Machine-learning estimates, not calculations

compound  symmetry  system  method  remark  result
bulk 2H-MoS2  -  Ni at an interstitial site next to Cl on the S sublattice  estimated HSE06  -  binding energy at E_F = the conduction band's bottom 0.1 eV
silicon  -  substitutional C on the Si sublattice next to an extra, interstitial Mn atom  ML-predicted HSE06  -  energy lowering upon pairing, C_Si(0) + Mn_i(+1) → C_Si–Mn_i(+1) 0.07 eV
β-Ga2O3  -  As_Ga-C_O complex  surrogate HSE06  shallow levels aren't counted  transition level for 0/-2 relative to the VBM 4.12 eV
InP  F-43m  W migration by the vacancy mechanism, zinc-blende, on In's site, paired with a vacancy of In, charge 0  surrogate r2SCAN  -  energy barrier for diffusion (excluding formation) 2.18 eV
diamond  -  Be_C-Zr_C complex  ML-estimated HSE06  -  binding energy (positive if they attract) (Be_C(0) + Zr_C(+1) → Be_C–Zr_C(+1)) 5.28 eV
3C-SiC  F-43m  Ca at a site normally held by C with the Cl_Si substitutional defect as its nearest neighbour  ML-predicted HSE06  -  neutral binding energy 4.36 eV
monoclinic HfO2  P21/c  extra Na atom between lattice sites with Ca at a site normally held by Hf as its nearest neighbour  estimated HSE06  -  pair binding energy for a Fermi level at mid-gap 0.77 eV
wurtzite GaN  -  C on N's site next to Mo on Ga's site  ML-HSE06  -  binding energy with the Fermi level at the valence band's top 1.16 eV
alpha-quartz SiO2  P3221  P on Si's site next to S on O's site  surrogate HSE06  -  binding energy, neutral complex from neutral partners 0.74 eV
wurtzite ZnO  P63mc  Br on O's site next to interstitial Na  surrogate HSE06  -  binding energy of the neutral pair -0.35 eV
diamond-cubic Ge  -  C interstitial paired with interstitial H  ML-estimated HSE06  -  binding energy (positive if they attract) (C_i(0) + H_i(-1) → C_i–H_i(-1)) 2.01 eV
alpha-Al2O3  -  first-neighbour pair formed by substitutional Ca on the Al site and Nb substituting for Al  ML-HSE06  -  binding energy (positive if they attract) (Ca_Al(-1) + Nb_Al(+2) → Ca_Al–Nb_Al(+1)) 1.13 eV
monoclinic ZrO2  -  Mg_Zr-Y_Zr complex  surrogate HSE06  -  binding energy when E_F lies at the host's own trapped hole's level 0.72 eV
cubic BN  -  nearest-neighbor pair of an extra, interstitial oxygen atom and iron replacing a boron atom  ML-estimated HSE06  shallow levels aren't counted  ε(-1/-2) − E_V 4.2 eV
rock-salt MgO  -  O on the Mg sublattice immediately neighbouring an extra Cl atom between lattice sites  surrogate HSE06  -  energy lowering upon pairing, O_Mg(+2) + Cl_i(+1) → O_Mg–Cl_i(+3) 0.65 eV
w-AlN  -  interstitial Be atom adjacent to a vacancy left by a missing N atom  ML-estimated HSE06  shallow levels aren't counted  transition level above valence band (-1/-2) 5.38 eV
Hf0.5Zr0.5O2 in hafnia's polar orthorhombic form, with Hf and Zr in alternate (001) planes  -  P substituting for Hf beside a C atom occupying an O site  estimated HSE06  shallow levels aren't counted  -1/-3 level relative to the VBM 4.89 eV
LaAlO3  -  diffusing S interstitials in charge state +2, rhombohedral  estimated HSE06  -  migration energy 1.81 eV
rutile SnO2  -  substitutional Zn on the Sn site with one F atom in an interstitial position as its nearest neighbour  ML-HSE06  -  fixed-charge binding energy for Zn_Sn(+1) + F_i(+1) → Zn_Sn–F_i(+2) 0.53 eV
crystalline InGaZnO4, with Ga and Zn ordered in rows  -  Ge on Zn's site next to interstitial Be  surrogate HSE06  shallow levels aren't counted  +4/+2 level relative to the VBM 2.66 eV